Predictions of a model fitted to DFT.

According to ML-r²SCAN+rVV10, amorphous SiBON (25.9 at.% Si, 14.6 at.% B, 30.9 at.% O and 28.5 at.% N) (remark: a learned potential made the glass) has a formation energy per atom of -1.85 eV/atom.

According to ML-r²SCAN+rVV10, amorphous boron hafnium aluminum scandium oxide (Hf/(B+Hf+Al+Sc) = 0.32, Al/(B+Hf+Al+Sc) = 0.27, Sc/(B+Hf+Al+Sc) = 0.06) (remark: a learned potential made the glass) has a formation energy per atom of -3.22 eV/atom.

At the ML-r²SCAN+rVV10 level, amorphous Si0.36C0.64:H (14 at.% H, ρ = 2.324 g/cm³) (remark: a learned potential made the glass) shows a formation energy per atom of 0.33 eV/atom.

At the ML-r²SCAN+rVV10 level, amorphous Zn90Hf5Sn5 oxide (remark: a learned potential made the glass) shows a formation energy per atom of -1.71 eV/atom.

At the ML-DFT-r2SCAN level, amorphous Zr–Cu–B (67 at.% Zr, 12 at.% Cu and 21 at.% B) (remark: a learned potential made the glass) shows a formation energy per atom of -0.14 eV/atom.

At the ML-DFT-r2SCAN level, amorphous Fe89Co6B3Al2 (remark: a learned potential made the glass) shows a formation energy per atom of 0.09 eV/atom.

According to ML-DFT-r2SCAN, amorphous Fe–Hf–Pb–B (74 at.% Fe, 11 at.% Hf, 6 at.% Pb and 9 at.% B) (remark: a learned potential made the glass) has a formation energy per atom of 0.08 eV/atom.

At the ML-r²SCAN+rVV10 level, amorphous Ga–Ge–Se (7 at.% Ga, 40 at.% Ge and 53 at.% Se) (remark: a learned potential made the glass) shows a formation energy per atom of -0.22 eV/atom.

According to ML-r²SCAN+rVV10, amorphous boron aluminum oxide (B0.74Al0.26O1.5) (remark: a learned potential made the glass) has a formation energy per atom of -2.69 eV/atom.

At the ML-r²SCAN+rVV10 level, amorphous Cs–Te–Se (14 at.% Cs, 83 at.% Te and 3 at.% Se) (remark: a learned potential made the glass) shows a formation energy per atom of -0.10 eV/atom.

At the ML-DFT-r2SCAN level, amorphous Fe–W–B (77 at.% Fe, 4 at.% W and 19 at.% B) (remark: a learned potential made the glass) shows a formation energy per atom of 0.07 eV/atom.

According to ML-r²SCAN+rVV10, amorphous Al–P–Te–Se (7 at.% Al, 21 at.% P, 37 at.% Te and 35 at.% Se) (remark: a learned potential made the glass) has a formation energy per atom of -0.05 eV/atom.

According to ML-r²SCAN+rVV10, amorphous Al28Ti25Pb24Hf23 oxide (remark: a learned potential made the glass) has a formation energy per atom of -3.04 eV/atom.

At the ML-r²SCAN+rVV10 level, amorphous In/Ga-doped SnO2 (6 cation % In and 6 cation % Ga) (remark: a learned potential made the glass) shows a formation energy per atom of -1.75 eV/atom.

At the ML-r²SCAN+rVV10 level, amorphous Hf82Au12Al6 oxide (remark: a learned potential made the glass) shows a formation energy per atom of -3.44 eV/atom.

At the ML-r²SCAN+rVV10 level, amorphous In–Ge–Te–S (16 at.% In, 12 at.% Ge, 61 at.% Te and 11 at.% S) (remark: a learned potential made the glass) shows a formation energy per atom of -0.13 eV/atom.

According to ML-r²SCAN+rVV10, amorphous aluminum niobium oxide (Nb/(Al+Nb) = 0.3) (remark: a learned potential made the glass) has a formation energy per atom of -3.09 eV/atom.

According to ML-r²SCAN+rVV10, amorphous Si0.183B0.817:H (29 at.% H, ρ = 2.372 g/cm³) (remark: a learned potential made the glass) has a formation energy per atom of 0.22 eV/atom.

According to ML-DFT-r2SCAN, amorphous Zr49Mo35P16 (remark: a learned potential made the glass) has a formation energy per atom of -0.31 eV/atom.

According to ML-r²SCAN+rVV10, amorphous Ag–Si–Se–S (41 at.% Ag, 15 at.% Si, 17 at.% Se and 27 at.% S) (remark: a learned potential made the glass) has a formation energy per atom of -0.24 eV/atom.

At the ML-r²SCAN+rVV10 level, amorphous La53Al26Zr21 oxide (remark: a learned potential made the glass) shows a formation energy per atom of -3.62 eV/atom.

At the ML-r²SCAN+rVV10 level, amorphous hafnium yttrium niobium tantalum oxide (Y/(Hf+Y+Nb+Ta) = 0.28, Nb/(Hf+Y+Nb+Ta) = 0.28, Ta/(Hf+Y+Nb+Ta) = 0.06) (remark: a learned potential made the glass) shows a formation energy per atom of -3.49 eV/atom.

According to ML-r²SCAN+rVV10, amorphous Al57Pd35Si8 oxynitride with 61% N (remark: a learned potential made the glass) has a formation energy per atom of -1.53 eV/atom.

According to ML-r²SCAN+rVV10, amorphous hafnium yttrium zirconium oxide (Y/(Hf+Y+Zr) = 0.21, Zr/(Hf+Y+Zr) = 0.16) (remark: a learned potential made the glass) has a formation energy per atom of -3.77 eV/atom.

According to ML-r²SCAN+rVV10, amorphous silicon boron phosphorus oxide (B/(Si+B+P) = 0.32, P/(Si+B+P) = 0.04) (remark: a learned potential made the glass) has a formation energy per atom of -2.81 eV/atom.

At the ML-r²SCAN+rVV10 level, amorphous Ba52Si48 oxide (remark: a learned potential made the glass) shows a formation energy per atom of -3.19 eV/atom.

At the ML-DFT-r2SCAN level, amorphous Al–Ta–Cu (57 at.% Al, 34 at.% Ta and 9 at.% Cu) (remark: a learned potential made the glass) shows a formation energy per atom of -0.08 eV/atom.

According to ML-DFT-r2SCAN, amorphous Ni–Co–B (44 at.% Ni, 44 at.% Co and 12 at.% B) (remark: a learned potential made the glass) has a formation energy per atom of 0.06 eV/atom.

According to ML-r²SCAN+rVV10, amorphous lanthanum tungsten niobium oxide (W/(La+W+Nb) = 0.3, Nb/(La+W+Nb) = 0.28) (remark: a learned potential made the glass) has a formation energy per atom of -3.04 eV/atom.

According to ML-r²SCAN+rVV10, amorphous Si62B16Lu11Al11 oxide (remark: a learned potential made the glass) has a formation energy per atom of -2.99 eV/atom.

According to ML-DFT-r2SCAN, amorphous Cu–La–Ga (64 at.% Cu, 21 at.% La and 15 at.% Ga) (remark: a learned potential made the glass) has a formation energy per atom of -0.18 eV/atom.

According to ML-r²SCAN+rVV10, amorphous Ge–Sb–Te–Se (26 at.% Ge, 29 at.% Sb, 9 at.% Te and 36 at.% Se) (remark: a learned potential made the glass) has a formation energy per atom of -0.06 eV/atom.